- Ni2Sn (Cmcm): ML-r²SCAN atomization energy per atom 4.3 eV atom⁻¹
- Cs4GeSb2Te4O5 (P-1): ML-r²SCAN+rVV10 atomization energy per atom 3.6 eV atom⁻¹
- Ba3Cd2Sc2As2O5 (I4/mmm): ML-r²SCAN atomization energy per atom 5.1 eV atom⁻¹
- TiVRu6 (P-6m2): ML-r²SCAN atomization energy per atom 6.1 eV atom⁻¹